Estimated by a model fitted to DFT

hexagonal Tc(0001)/rhombohedral LaCuO3(01-12); estimated r²SCAN+rVV10; interfacial work of separation: 4.82 J/m2